Surrogate-model predictions

ML-estimated r2SCAN+rVV10 run on LaBi(100) (Fm-3m) on a LaSe(100) (Fm-3m) substrate finished: interfacial work of separation = 0.8 J m⁻²